Estimates for ideal, clean interfaces

Calculations on the trigonal Sc2C(0001)/cubic LuMg(110) interface with surrogate r2SCAN+rVV10 yield a work of separation of 2.2 J/m².